- amorphous Ga₁₀Te₄₂Se₄₈: ML-r²SCAN+rVV10 (remark: a learned potential made the glass) mass density ρ_m 5.10 g/cm³
- Nb₂Tc (P3̄m1, #164): ML-r²SCAN room-temperature resistivity 7.7 μΩ·cm
- Fm3̄m YH₂(111)/R3̄m SrUO₄(011̄2): ML-r²SCAN+rVV10 (remark: this method failed a lab check) work of separation 1.80 J/m^2
- osmium monosilicide (P2₁3, #198), T = 300 K: ML-r²SCAN lattice thermal conductivity without isotope scattering 17.8 W/(m·K)